Surrogate-model predictions

Formula, Symmetry, System, Theory, Remark, Result
α-Al2O3, -, O vacancy complexed with Be substituting for Al, ML-HSE06 hybrid DFT, -, "binding energy Eb (Be_Al (q = -1) + V_O (q = +2) -> (Be_Al-V_O) (q = +1), > 0 is attractive) 2.01 eV"
HfZrO4 (hafnium zirconium oxide), #7, "S substituting for O complexed with N substituting for O, ordered arrangement of the alloy atoms", ML-predicted HSE06 hybrid DFT, shallow levels aren't counted, (3+/5+) thermodynamic transition level above the valence band edge 1.38 eV
InGaZnO4, P2/m, "Na on Ga's site next to Nb on Zn's site, an ordered alloy", ML-HSE06 hybrid DFT, -, "binding energy Eb (neutral pair from neutral constituents, > 0 is attractive) 5.37 eV"
polar orthorhombic HfO2, #29, "migration of the Pd interstitial, q = 0", ML-HSE06 hybrid DFT, -, migration barrier 1.21 eV
4H-SiC, -, Na interstitial defect complexed with P substituting for Si, estimated HSE06 hybrid DFT, -, "binding energy Eb (neutral pair from neutral constituents, > 0 is attractive) 0.29 eV"
cubic Sc2O3, Ia-3, Mg on Sc's site next to Zn on Sc's site, ML-estimated HSE06 hybrid DFT, -, "binding energy Eb (neutral pair from neutral constituents, > 0 is attractive) 0.7 eV"
hexagonal BN, -, H interstitial defect complexed with Ga substituting for N, estimated HSE06 hybrid DFT, -, "binding energy Eb (Ga_N (q = 0) + H_i (q = +1) -> (Ga_N-H_i) (q = +1), > 0 is attractive) 1.91 eV"
GaAs (gallium arsenide), -, Na interstitial defect complexed with Na substituting for Ga, surrogate HSE06 hybrid DFT, -, "binding energy Eb (Na_Ga (q = -1) + Na_i (q = +1) -> (Na_Ga-Na_i) (q = 0), > 0 is attractive) 0.66 eV"
rutile GeO2, P42/mnm, vacancy of O next to interstitial C, ML-predicted HSE06 hybrid DFT, -, "binding energy Eb (EF at the CBM, > 0 is attractive) 2.13 eV"
diamond-cubic Ge, Fd-3m, As on Ge's site next to Zn on Ge's site, estimated HSE06 hybrid DFT, -, "binding energy Eb (neutral pair from neutral constituents, > 0 is attractive) 1.62 eV"
monoclinic ZrO2, -, N substituting for O complexed with Ba substituting for Zr, estimated HSE06 hybrid DFT, -, "binding energy Eb (Ba_Zr (q = 0) + N_O (q = +3) -> (Ba_Zr-N_O) (q = +3), > 0 is attractive) 2.92 eV"
ZnO (zinc oxide), -, Y substituting for Zn complexed with Si substituting for Zn, ML-HSE06 hybrid DFT, -, "binding energy Eb (Si_Zn (q = +2) + Y_Zn (q = +1) -> (Si_Zn-Y_Zn) (q = +3), > 0 is attractive) -0.87 eV"